crystal, space group, functional, reflectivity (550 nm) [%]
La₃Sc₂C₁₀, I4/mmm, ML-r2SCAN, 52.6
La₂YRh₃Au₄, C2/m, ML-r2SCAN, 53.2
FeRhOsAl, F4̄3m, ML-r2SCAN, 56.5
V₆Fe₅Ni, Immm, ML-r2SCAN, 50.0
ZrTiCGe, P3̄m1, ML-r2SCAN, 49.3
ScIrPtSn, F4̄3m, ML-r2SCAN, 38.7
BaYGa₄Ge₃Ru, P4̄m2, ML-r2SCAN, 55.2
Zn₄InGe, F4̄3m, ML-r2SCAN, 90.5
Sc₂PdCuZn₆, Fm3̄m, ML-r2SCAN, 55.8
CaScN, P4/nmm, ML-r2SCAN, 24.9
Y₅HfCo₆, Cmmm, ML-r2SCAN, 48.3
SnVMo₆, P4/mmm, ML-r2SCAN, 60.3